According to ML-r2SCAN+rVV10, NdCsSiS<sub>4</sub> [#4] (temperature: 300 K) has a phonon thermal conductivity of the isotopically pure crystal of 0.95 W/m-K. At the ML-r2SCAN level, dysprosium vanadate (DyVO<sub>4</sub>) [#15] (temperature: 300 K) shows a phonon thermal conductivity of the isotopically pure crystal of 5.5 W/m-K. At the ML-r2SCAN+rVV10 level, PbSn<sub>2</sub>Ba<sub>5</sub>Se<sub>5</sub>O<sub>3</sub> [#2] (temperature: 300 K) shows a phonon thermal conductivity of the isotopically pure crystal of 0.72 W/m-K. At the ML-r2SCAN+rVV10 level, MnK<sub>2</sub>S<sub>2</sub> [#72] (temperature: 300 K) shows a phonon thermal conductivity of the isotopically pure crystal of 1.88 W/m-K. At the ML-r2SCAN level, Fe<sub>5</sub>O<sub>9</sub>Co [#36] (temperature: 300 K) shows a phonon thermal conductivity of the isotopically pure crystal of 6.8 W/m-K. According to ML-r2SCAN, RbNaLaAg(BO3)2 [P21/c] (temperature: 300) has an isotope-pure κ<sub>ph</sub> at T = 300 K, averaged over directions (BTE, r2SCAN) of 0.98 W/m-K. According to ML-r2SCAN+rVV10, Ta<sub>2</sub>Sn<sub>2</sub>O<sub>7</sub> [#70] (temperature: 300 K) has a phonon thermal conductivity of the isotopically pure crystal of 1.97 W/m-K. At the ML-r2SCAN level, MgBe2Zn3Ag4Ge2O12 [P2/m] (temperature: 300) shows an isotope-pure κ<sub>ph</sub> at T = 300 K, averaged over directions (BTE, r2SCAN) of 9.7 W/m-K. At the ML-r2SCAN level, lanthanum(III) molybdate (La<sub>2</sub>Mo<sub>3</sub>O<sub>12</sub>) [#32] (temperature: 300 K) shows a phonon thermal conductivity of the isotopically pure crystal of 0.82 W/m-K. According to ML-r2SCAN, RuSi<sub>2</sub>S<sub>2</sub> [#14] (temperature: 300) has an isotope-pure κ<sub>ph</sub> at T = 300 K, averaged over directions (BTE, r2SCAN) of 22.9 W/m-K. According to ML-r2SCAN, SrMg<sub>15</sub>O<sub>16</sub> [#31] (temperature: 300 K) has a phonon thermal conductivity of the isotopically pure crystal of 14.4 W/m-K. According to ML-r2SCAN, Tb7Cu3Te12 [P31m] (temperature: 300) has an isotope-pure κ<sub>ph</sub> at T = 300 K, averaged over directions (BTE, r2SCAN) of 1.62 W/m-K.